Estimates, from a fitted model

For each compound: ML-estimated band gap [eV]; ML-estimated Debye temperature θ_D [K]; ML-estimated Hill shear modulus [GPa]; ML-estimated enthalpy of formation from the elements [eV/atom]; ML-estimated volume per atom V₀ [Å^3]
RhSbSe4: 0.91 210 23 -0.37 23
Ta2BaRb2Se11: 1.60 151 10 -1.0 30
TeN2Cl6O8: 3.12 168 5.1 -0.27 20
Cs0.12K1.88ReH9: 5.63 247 9 -0.24 12.6
Be2LaCaP3: 0.65 425 48 -1.0 18.7
Ge2SiS4: 2.54 243 15 -0.51 23
Sn0.21Ge0.79Se: 1.00 207 17 -0.32 24
AuBa3S4Cl: 2.18 192 17 -1.8 28